Formula, Symmetry, Theory, Remark, Result
NaTbSi2O6, P21/c, ML-DFT (r2SCAN), -, hole mass 6.8 m_e
MgV2O6(001) with an YIr2(111) overlayer, -, ML-r²SCAN+rVV10, this method failed a lab check, work of separation 2.64 J/m²